Approximate values from a learned model for possibly hypothetical materials (not first-principles results):

When trigonal CaMgNiF₆ (space group P3̄1c) is calculated with ML-HSE06, the high-frequency dielectric constant is 2.06.
When amorphous Hf$_{0.54}$Y$_{0.41}$Ti$_{0.05}$O$_{1.8}$ is calculated with ML-r2SCAN with HSE06's shift (remark: a learned potential made the glass; this method failed a lab check), the estimated Tauc optical gap is 4.70 eV.
We ran ML-r2SCAN+rVV10 on monoclinic Sr$_{6}$SbP$_{2}$I$_{3}$ (space group No. 12) and found that its hole effective mass is 2.42 mₑ.
We ran ML-r2SCAN with hybrid band edges on the amorphous Be$_{0.9}$Si$_{0.1}$O$_{1.1}$/Ge interface (remark: a learned potential made the glass; this method failed a lab check) and found that its conduction band lineup (insulator measured from the semiconductor) is 4.08 eV.
We ran ML-r2SCAN with HSE06's shift on amorphous Sn$_{0.58}$Ga$_{0.31}$W$_{0.11}$O$_{1.95}$ (remark: a learned potential made the glass; this method failed a lab check) and found that its estimated Tauc optical gap is 3.12 eV.
We ran ML-HSE06 + SOC on the junction between Ge$_{0.90625}$Si$_{0.09375}$ and Al$_{0.4375}$Ga$_{0.5625}$As$_{0.8125}$P$_{0.1875}$, (001) orientation, at the in-plane lattice constant of GaAs$_{0.6875}$P$_{0.3125}$ (remark: this method failed a lab check) and found that its valence band lineup (first layer measured from the second layer) is 0.91 eV.
When amorphous As30Si15Ge7S48 is calculated with an ML model of a learned potential, the mass density ρ$_{m}$ is 2.69 g/cm3.
We ran ML-HSE06 on an orthorhombic Ni$_{3}$ZnO$_{4}$(001) slab (space group No. 47) (from the bulk band edges) and found that its ionization potential is 5.55 eV.
When rhombohedral Cd$_{3}$Nb$_{2}$S$_{8}$ (space group No. 166) is calculated with ML-HSE06, the estimated E$_{g}$ is 1.93 eV.
We ran ML-r2SCAN+rVV10 with HSE06 band edges on Mg on Li's site in Li2InAlTe4 (space group Pc) (remark: further charges may be stable) and found that its (+1/0) level relative to the valence band maximum is 2.23 eV.
We ran ML-r²SCAN on HfTi2Al3 (space group Cmmm) and found that its E$_{form}$ is -0.43 eV atom⁻¹.
We ran an ML model of a dielectric-dependent hybrid + SOC on CaTiO3/CaZr0.5Ti0.5O3 on KTaO3(001) (remark: this method failed a lab check) and found that its valence band lineup (first layer measured from the second layer) is 0.40 eV.
When amorphous Ga$_{0.73}$S$_{0.18}$Se$_{0.09}$ is calculated with ML-r2SCAN+rVV10 (remark: a learned potential made the glass), the Young's modulus is 74 GPa.
When Ba3CaGe2 (space group Pnma) is calculated with ML-HSEsol, the total (electronic + ionic) dielectric constant is 27.7.
When trigonal SrZn$_{7}$O$_{8}$ (space group No. 156) is calculated with ML-r²SCAN, the total (electronic + ionic) dielectric constant is 10.0.
When Co(0001)/CdF$_{2}$(111) (fluorite structure) is calculated with ML-r2SCAN+rVV10 with HSE06 band edges, the n-type Schottky barrier height is 0.55 eV.
When amorphous Hf82Si18 oxide is calculated with ML-r2SCAN+rVV10 (remark: a learned potential made the glass), the Young's modulus is 133 GPa.
When a dilute Y solute in Ir (space group Fm-3m) is calculated with ML-r²SCAN, the ΔH$_{sol}$ (elemental solute reference) is -0.72 eV.
When an orthorhombic Hf$_{6}$NbIn$_{5}$(001) slab (space group No. 65) is calculated with ML-r²SCAN, the surface energy γ is 1.59 J/m^2.
We ran ML-r2SCAN+rVV10 on monoclinic Ba$_{6}$CaZn$_{2}$Cd$_{2}$O$_{11}$ (space group No. 15) and found that its effective mass of electrons is 0.46 mₑ.
When LiZn14AlO16 (space group Pmmm) is calculated with ML-r²SCAN, the modulus of rigidity is 74 GPa.
When a $\mathrm{Be_{Al}}$ center in monoclinic Cu$_{2}$Al$_{2}$Se$_{3}$S (space group No. 5) is calculated with an ML model of the study of a defect (r2SCAN, against HSE06's band edges) (remark: further charges may be stable), the defect formation energy at mid-gap under the most favorable growth conditions is -0.18 eV.
When VB2 on InGaP2(001) is calculated with ML-r²SCAN, the interface energy is 1.46 J/m^2.
We ran ML-r²SCAN on orthorhombic Sc$_{2}$TlS (space group No. 55) and found that its bulk elastic modulus is 82 GPa.